crystal	symmetry	case	theory	remark	result
SiC(110) (F-43m) grown on ZnO(10-10) (P6_3mc)	-	-	ML-r2SCAN+rVV10 with HSE06 band edges	-	VBO (SiC relative to ZnO) 1.5 eV
(010)-oriented ZnSbN surface	No. 8	-	ML-r2SCAN	-	work function φ 4.3 eV
C14H32N2O8P2	P-1	-	ML-r2SCAN+rVV10	-	conduction-band effective mass 2.5 mₑ
Ca2GdYI2O12	No. 14	-	ML-r2SCAN	-	conduction-band effective mass 0.8 mₑ
Ir2Sn3	No. 167	-	ML-r2SCAN	-	estimated energy gap 0.0 eV
La(001) on top of IrO2(100) (rutile structure)	-	-	ML-r2SCAN+rVV10	this method failed a lab check	work of interfacial separation per unit area 5.2 J m⁻²
a-TiO2 gate dielectric on GaSb	-	-	ML-r2SCAN with hybrid band edges	a learned potential made the glass; this method failed a lab check	CBO (TiO2 relative to GaSb) 0.7 eV
Ba3AsIr2O9	No. 15	Ba_As + As_Ba antisite pair, charge: 0	ML-r2SCAN	-	formation energy of a close antisite pair 4.4 eV
a-SiCN (atomic ratio Si:C:N = 45:6:49, density 2.334 g/cm³)	-	-	ML-r2SCAN	a learned potential made the glass	static dielectric constant ε0 8
Ba(110) on top of YF3(111) (β-YF3 structure)	-	-	ML-r2SCAN+rVV10 with HSE06 band edges	-	n-type barrier height 2.2 eV
β-Al0.75In0.5Ga0.75O3/β-(InxGa1−x)2O3 (x = 0.125) heterostructure grown on β-Al1.5Ga0.5O3(010)	-	-	an ML model of a dielectric-dependent hybrid + SOC	this method failed a lab check	CBO (β-In0.25Ga1.75O3 relative to β-Al0.75In0.5Ga0.75O3) -0.1 eV
La3AsTe3	I4132	-	ML-r2SCAN	-	static dielectric constant ε0 21
K3NaCd2Pa2O	No. 71	-	ML-r2SCAN	-	enthalpy of formation -0.5 eV atom⁻¹
Na2CrAsO4	No. 108	T/K = 300	ML-r2SCAN+U	-	kL (no isotope scattering) 4 W/(m K)
Sn4TeS6	No. 9	-	ML-HSE06	-	estimated energy gap 1.3 eV
Zr4ZnSnC2	No. 187	-	ML-r2SCAN	-	intrinsic resistivity at 300 K 30 μΩ-cm